Q: What does ML-r2SCAN meta-GGA give for HgCs2Br2F2 (P2_1/m)?
A: The optical permittivity ε_opt is 2.86.

Task: estimate the ML-r2SCAN meta-GGA result for Lu4YLaB2O12 (P1).
Answer: hole effective mass m_h* 4.2 m_0

Task: estimate the ML-HSE06 hybrid DFT result for Al0.88Y0.08Ta0.04O1.16N0.25 glass (remark: a learned potential made the glass).
Answer: estimated bandgap energy with band tails included 4.28 eV

Task: estimate the ML-HSE06 hybrid DFT result for Ti4Ag3Li5O12 (C2/m).
Answer: ε_s 27.3